Estimates, from a fitted model

ML-estimated bulk modulus [GPa]:
Be22Ru = 143
SbAg2 (P-62c) = 74
BaSn4Ni3O12 = 176
ZrCrMo = 182
EuPt0.03Pd2.97B0.32 = 130
Tl2S3 = 23.9
Ta3Si2Ru5 = 271
Sc0.69Zr0.31F3.5 = 74
Na3InSe3 (P213) = 23.0
Ti2Fe7H6Se3O23 = 91
Zr0.33Cr2.67 = 174
Ti3Sb5.8Te1.2 = 84
K3InFe2Cl10 = 20.9
MnSeBr = 20.8
F2 = 4.01
Zn2SSeS3 = 33.0